Approximate values from a learned model for real and hypothetical materials

Sr0.5Pb0.5TiO3/SrSnO3 on BiScO3(001)
functional: an ML model of a dielectric-dependent hybrid + SOC
remark: this method failed a lab check
hole barrier from the first layer into the second: 1.7 eV

W in contact with O-terminated diamond(001)
functional: ML-r2SCAN with HSE06 band edges
remark: this method failed a lab check
electron barrier: 3.3 eV

amorphous Si0.52Al0.36Mg0.12O1.7
functional: ML-HSE06 hybrid DFT
remark: a learned potential made the glass
estimated gap with tail states: 5.6 eV

Cd(0001) contact to 1L-Bi2Te3
functional: ML-r2SCAN+rVV10 with HSE06 band edges
remark: this method failed a lab check
electron barrier: -0.8 eV

Ir in Im-3m, dilute S solute
functional: ML-r2SCAN meta-GGA
heat of solution from its element: 2.8 eV

B4GeMgSr3 in Pm
functional: ML-HSE06 hybrid DFT
energy of formation: -0.2 eV per atom

monoclinic Pt5Se4(001)/rhombohedral BaNiF6(10-10)
functional: ML-r2SCAN+rVV10
remark: this method failed a lab check
work of separation: 0.6 J/m²

PtZn in P4/mmm
functional: ML-DFT (PBEsol)
resistivity at 300 K: 3.2 μΩ cm